Neural-network predictions for known or invented materials

formula & space group & case & method & E$_{vac}$ − E$_{VBM}$ [eV] \\
\hline
LaBS$_{3}$ & Pna2$_{1}$, No. 33 & (110) surface, from the bulk band edges & ML-DFT (r2SCAN) & 6.2 \\
NaTlS$_{2}$ & Pna2$_{1}$, No. 33 & (110) surface, from the bulk band edges & ML-r2SCAN+rVV10 & 5.9 \\